Machine-learning estimates for real and hypothetical materials (not simulated directly):

| Crystal | Space group | Method | Interconnect figure of merit ρλ [×10⁻¹⁶ Ω m²] |
|---|---|---|---|
| Sc2NbTe | P4/mmm, #123 | ML-DFT (r2SCAN) | 17 |
| Rh5SbGe | P4/mmm, #123 | ML-DFT (r2SCAN) | 11 |
| YPbAsO | P4/nmm, #129 | ML-DFT (r2SCAN) | 57 |
| ordered YMg0.75Zn0.25 | Im-3m, #229 | ML-DFT (r2SCAN) | 17 |